Surrogate-model predictions

crystal; space group; system; theory; remark; result
InGaZnO₄ (IGZO); P2/m; substitutional P on the O site paired with substitutional Si on the Zn site, long-range-ordered alloy; surrogate hybrid DFT (HSE06); -; E_b (E_F at midgap, energy released on pairing) 0.11 eV
Al2O3; R-3c; Br migration by the interstitial mechanism, corundum, charge +3; ML-predicted DFT (r2SCAN); -; migration barrier 2.71 eV
diamond cubic silicon; Fd3̄m; Co interstitial defect paired with a Cr interstitial defect; surrogate hybrid DFT (HSE06); shallow levels aren't counted; ε(1+/2+) − E_v 0.43 eV
baddeleyite-type hafnium oxide; -; substitutional Sc on the Hf site paired with a Mn interstitial defect; ML-hybrid DFT (HSE06); shallow levels aren't counted; ε(1+/2+) − E_v 2.26 eV
beta-gallium oxide; -; substitutional Mn on the Ga site paired with a Cl interstitial defect; ML-estimated hybrid DFT (HSE06); shallow levels aren't counted; ε(1+/2+) − E_v 1.1 eV
wurtzite gallium nitride; P6₃mc; substitutional C on the Ga site paired with a K interstitial defect; ML-estimated hybrid DFT (HSE06); -; E_b (E_F at the VBM, energy released on pairing) 0.13 eV
4H-silicon carbide; P6₃mc; substitutional Mg on the Si site paired with a Cr interstitial defect; ML-predicted hybrid DFT (HSE06); -; E_b (Mg_Si²⁻ + Crᵢ¹⁺ -> (Mg_Si-Crᵢ)¹⁻, energy released on pairing) 1.79 eV
bixbyite indium oxide; -; substitutional Mo on the In site paired with substitutional S on the O site; ML-hybrid DFT (HSE06); -; E_b (Mo_In³⁺ + S_O²⁺ -> (Mo_In-S_O)⁵⁺, energy released on pairing) -1.63 eV